## ScCo2Ru [P4/mmm]
ML-r²SCAN results
first (lowest) plasmon energy: 11.7 eV

## Os₃Rh₁₀Tm₂ [P4/mbm]
ML-r²SCAN results
first (lowest) plasmon energy: 10.3 eV

## Hf₃Pt₂Zn₃ [P6̄2m]
ML-r²SCAN results
first (lowest) plasmon energy: 14.6 eV

## Au₃FeV₄ [Pmmm]
ML-r²SCAN results
first (lowest) plasmon energy: 12.4 eV

## Mg₃Pd₄Ru [I4/mmm]
ML-r²SCAN results
first (lowest) plasmon energy: 12.7 eV

## Ba4Nb4O11 [P4/mmm]
ML-r²SCAN results
first (lowest) plasmon energy: 2.1 eV

## Al₃Pd₂Sm [P6/mmm]
ML-r²SCAN results
first (lowest) plasmon energy: 15.0 eV

## Y5NbGe12Ru6Au3 [Cmce]
ML-r²SCAN results
first (lowest) plasmon energy: 17.1 eV